compound	symmetry	case	method	ionization potential (IP) [eV]
CaNb<sub>2</sub>N<sub>4</sub>(010)	Pbcm, no. 57	-	ML-DFT-r2SCAN	3.79
CsAsO<sub>2</sub>N<sub>2</sub>H<sub>4</sub>(001)	P4<sub>3</sub>2<sub>1</sub>2, no. 96	-	ML-DFT-r2SCAN	5.49
Cd<sub>2</sub>Sn<sub>2</sub>SbP<sub>3</sub>(001)	C2, no. 5	-	ML-DFT-r2SCAN	4.74
Sr<sub>2</sub>Nb<sub>4</sub>SiPb<sub>2</sub>O<sub>16</sub>(100)	P-1, no. 2	-	ML-DFT-r2SCAN	6.17
TiPbO<sub>4</sub>(010)	Cmmm, no. 65	-	ML-r²SCAN+rVV10	7.58
ZnZrF6	R-3	(01-15) surface	ML-r²SCAN+rVV10	9.75
SrCa2WO6	R3	(01-12) surface	ML-DFT-r2SCAN	4.68
Y3AlTiS7	Cc	(001) surface	ML-DFT-r2SCAN	4.43
NaGeSiN<sub>3</sub>(110)	P2<sub>1</sub>, no. 4	-	ML-DFT-r2SCAN	4.55
C<sub>5</sub>H<sub>3</sub>Ag<sub>2</sub>N<sub>2</sub>O<sub>5</sub>V(001)	P-1, no. 2	-	ML-r²SCAN+rVV10	5.87
SnN2F2	Fm-3m	(311) surface	ML-DFT-r2SCAN	6.37
Y<sub>3</sub>PaO<sub>7</sub>(011)	Cmcm, no. 63	-	ML-DFT-r2SCAN	6.05
Zn3Te2S	P31m	(10-10) surface	ML-DFT-r2SCAN	5.52
K<sub>3</sub>AsSe<sub>2</sub>Ni<sub>2</sub>(010)	Pnma, no. 62	-	ML-DFT-r2SCAN	2.59
TiTaBiO<sub>6</sub>(001)	P-1, no. 2	-	ML-DFT-r2SCAN	5.76
Sn<sub>2</sub>PF<sub>5</sub>(001)	C2/m, no. 12	-	ML-DFT-r2SCAN	6.40